Surrogate-model predictions

According to ML-estimated r2SCAN+rVV10, cubic HfC(100) with an orthorhombic ZrSi2(021) overlayer has a W_sep of 2.2 J m-2.
At the ML-estimated r2SCAN+rVV10 level, cubic Mg3NF3(100) with a hexagonal MoSe2(0001) overlayer shows a W_sep of 0.4 J m-2.
At the ML-estimated r2SCAN+rVV10 level, the Os(0001)–Al-terminated 211 MAX-type Ti2AlC(0001) interface (remark: this method has passed no lab check, and failed one on pairs that react) shows a W_sep of 4.5 J m-2.
According to ML-estimated r2SCAN+rVV10, tetragonal CaZnF4(001) with an orthorhombic ZrSi2(001) overlayer (remark: this method failed a lab check: work of separation) has a W_sep of 1 J m-2.
At the ML-estimated r2SCAN+rVV10 level, cubic YbHg(100) with a cubic LaZn(110) overlayer shows a W_sep of 2 J m-2.
According to ML-estimated r2SCAN+rVV10, Pbcm CaNb2O4(100) on Fd-3m ZnGa2O4(100) has a W_sep of 2.2 J m-2.
At the ML-estimated r2SCAN+rVV10 level, cubic PdCu3(110) with a tetragonal TiH2(112) overlayer shows a W_sep of 2.7 J m-2.
At the ML-estimated r2SCAN+rVV10 level, orthorhombic Cu3Ge(100) with a cubic YB12(110) overlayer shows a W_sep of 2.7 J m-2.
At the ML-estimated r2SCAN+rVV10 level, R-3m CuGaO2(01-12) on P3121 Te(10-10) shows a W_sep of 0.5 J m-2.
At the ML-estimated r2SCAN+rVV10 level, P6/mmm FeSn(0001) on P63/mmc TlInS2(0001) (remark: this method failed a lab check: work of separation) shows a W_sep of 0.4 J m-2.
At the ML-estimated r2SCAN+rVV10 level, cubic KCl(110) with a hexagonal Ti2GaC(10-10) overlayer (remark: this method failed a lab check: work of separation) shows a W_sep of 0.4 J m-2.
According to ML-estimated r2SCAN+rVV10, tetragonal CdZnTe2(100) [zincblende (110)] with a cubic Pd16S7(110) overlayer (remark: this method failed a lab check: work of separation) has a W_sep of 1.5 J m-2.
According to ML-estimated r2SCAN+rVV10, cubic CsF(100) with a cubic AgBr(100) overlayer has a W_sep of 0.3 J m-2.
At the ML-estimated r2SCAN+rVV10 level, TaN(10-11) (P-62m) with a cubic Sr3SnO(110) overlayer shows a W_sep of 1.2 J m-2.
According to ML-estimated r2SCAN+rVV10, monoclinic ZrSe3(001) with a cubic InAs(110) overlayer has a W_sep of 0.2 J m-2.
According to ML-estimated r2SCAN+rVV10, cubic Ag(111) with a tetragonal TiAl(110) overlayer has a W_sep of 2.4 J m-2.